compound, space group, case, theory, remark, result
Yb/F-terminated diamond(111) contact, -, -, ML-DFT-r2SCAN, -, interfacial energy -6.20 J/m^2
"Na₀.₅K₀.₅TaO₃/Pb₀.₅Sr₀.₅SnO₃ heterojunction, coherently strained to (001)-oriented PbTiO₃", -, -, an ML model of a dielectric-dependent hybrid with spin–orbit coupling, this method failed a lab check, CBO (Sr₀.₅Pb₀.₅SnO₃ relative to K₀.₅Na₀.₅TaO₃) 0.20 eV
samarium metal (Sm), "Cmcm, No. 63", (110) slab, ML-DFT-r2SCAN, -, H adsorption energy (r2SCAN) -0.94 eV
FrCeZnSe3, Cmcm, at 300 K, ML-DFT-r2SCAN, -, isotopically pure lattice thermal conductivity 1.19 W/(m·K)
CuSi2P3, Cc, "C on P's site, in the growth that favours it most", ML-r²SCAN with HSE06 band edges, further charges may be stable, defect formation energy E^f for a mid-gap Fermi level 1.41 eV
ErSc₂, "Pmma, No. 51", -, ML-DFT-r2SCAN, -, electron-phonon resistivity at 300 K 85 μΩ·cm
amorphous As18Si13Se69, -, -, an ML model of a learned potential, -, mass per unit volume 3.73 g/cm³
Al3Sc(111) on LiTaO3(11−20) (lithium niobate structure), -, -, ML-r²SCAN+rVV10 with HSE06 band edges, -, Schottky barrier to the conduction band 0.90 eV
AgScZrHfTe₆, "P312, No. 149", (0001) slab, ML-DFT-r2SCAN, -, O adsorption energy (r2SCAN) 1.16 eV
"PbHfO₃/BaGe₀.₅Sn₀.₅O₃ heterojunction, coherently strained to (001)-oriented KTa₀.₅Nb₀.₅O₃", -, -, an ML model of a dielectric-dependent hybrid with spin–orbit coupling, this method failed a lab check, VBO (PbHfO₃ relative to BaSn₀.₅Ge₀.₅O₃) 0.92 eV
crystalline V₃MoC₄ gate electrode on amorphous ZrO₂, -, -, ML-DFT-r2SCAN, a learned potential made the glass, work of adhesion Wad for rigid separation 1.32 J/m^2
Zr₄V₂C₅, "C2/m, No. 12", -, ML-DFT-r2SCAN, -, elastic shear modulus 146 GPa
Pbca HfO₂(001) grown on P3₂21 GeO₂(101̄0), -, -, ML-r²SCAN+rVV10 with HSE06 band edges, -, VBO (HfO₂ relative to GeO₂) 0.64 eV
fluorite calcium difluoride, -, interstitial N atom, "an ML model of the study of a defect (r²SCAN, against HSE06's band edges, with one trapped carrier's self-interaction removed)", further charges may be stable, "defect formation energy for a midgap Fermi level, minimized over the allowed atomic chemical potentials 6.22 eV"
Ti₂N/InGaAs₂(110) contact, -, -, ML-r²SCAN with HSE06 band edges, this method failed a lab check, Schottky barrier to the conduction band -0.14 eV
Na₁₆Hg₃Te₈, "R3m, No. 160", -, ML-r²SCAN+rVV10, without LO-TO splitting, ω_max(Γ) 205 cm-1
CdInAsS, "R3m, No. 160", -, ML-r²SCAN and r²SCAN+rVV10, -, high-frequency dielectric constant ε∞ 8.6
KCsPbF₆, "P4₂nm, No. 102", -, ML-DFT-r2SCAN, -, formation enthalpy -2.61 eV/atom
Pb₂₄H₂₄FeBr₆O₂Se₂, "P1̄, No. 2", -, ML-DFT-HSE06, -, estimated band gap 1.26 eV
GdCr₂Si₂, "I4/mmm, No. 139", -, ML-DFT-r2SCAN, -, formation enthalpy -0.52 eV/atom
VGe₂/GaP(100) contact, -, -, ML-r²SCAN with HSE06 band edges, this method failed a lab check, Schottky barrier to the conduction band 1.20 eV
"a-SiO₂/(B,Ta)Ox/a-HfO₂ (B:Ta = 50:50 in the interlayer)", -, -, ML-DFT-r2SCAN, a learned potential made the glass; this method failed a lab check; the HfO2 is largely crystalline, Vth change -0.218 V
Sr in Ni at 550 K, -, -, ML-DFT-r2SCAN, -, GB segregation free energy -2.20 eV
amorphous Al₂₂Mo₄₈N₃₀ (ρ = 3.157 g/cm³), -, -, ML-r²SCAN+rVV10, a learned potential made the glass, formation energy -0.10 eV/atom